Crystal & Space group & Method & Heat of formation [eV atom⁻¹] \\
\hline
KHO2 & Pmmn & ML-r²SCAN & -1.2 \\
Ni(IO3)2 & P2_1 & ML-HSE06 & -0.4 \\